* AmRuO3 (space group P63/mmc), (0001) surface: ML-RPBE energy of chlorine adsorption with the revised Perdew–Burke–Ernzerhof (RPBE) functional -1.15 eV
* AlxGa1−xN (x = 0.5625)/In0.125Al0.625Ga0.25N interface, (0001) orientation, at the in-plane lattice constant of ZnO: ML-HSE06 + SOC (remark: this method failed a lab check) band offset VBM(Al0.5625Ga0.4375N) − VBM(In0.125Al0.625Ga0.25N) 0.00 eV
* disodium peroxide (Na2O2) (space group Immm): ML-r²SCAN, quasi-harmonic to first order average linear CTE at 300 K (r2SCAN) 26.4 ppm/°C
* Pt8Mg2Te (space group C2/m), (51-1) surface: ML-r²SCAN surface energy 1.16 J/m2
* LiRaCO4 (space group Imma): ML-r²SCAN+U predicted electronic band gap 0.11 eV
* (Ac,Sr)Ox-inserted amorphous SiO2/HfO2 (inserted cations: 50% Ac, 50% Sr): ML-r²SCAN (remark: a learned potential made the glass; this method failed a lab check; the HfO2 is largely crystalline) change in threshold voltage -0.920 V
* Bi(01-12)/1L PdS2 contact: ML-r²SCAN+rVV10 with HSE06 band edges (remark: this method failed a lab check) Ec − EF at the interface 0.46 eV
* Hf3P4 (space group P4/nmm): ML-r²SCAN predicted electronic band gap 0.00 eV
* Mg2TaMn3 (space group P-3m1): ML-r²SCAN predicted electronic band gap 0.00 eV
* AgSrBiS3 (space group P2_1/m): ML-HSE predicted electronic band gap 1.88 eV
* Zr3SrO (space group Cmcm), (130) surface: ML-r²SCAN electron work function 3.08 eV
* non-crystalline CoFeBP (atomic ratio Co:Fe:B:P = 21:20:28:31): ML-r²SCAN (remark: a learned potential made the glass; the modulus is about 15% above a fully relaxed glass's) tensile modulus 175 GPa
* (0001)-oriented NiPtRuO6 surface (space group P-31c): ML-r²SCAN surface energy 0.72 J/m2
* yttrium sesquioxide (Y2O3) (space group C2/m), C at the O position (C_O), growth conditions giving the lowest defect formation energy: ML-r²SCAN with HSE06 band edges (remark: further charges may be stable) formation energy for EF in the middle of the band gap 2.96 eV
* Sr2CdS3 (space group P-3m1): ML-r²SCAN electronic contribution to the dielectric constant from r2SCAN 5.14
* Ca2TaGeTe6S6 (space group P1): ML-r²SCAN+rVV10 electron band mass 0.62 m_0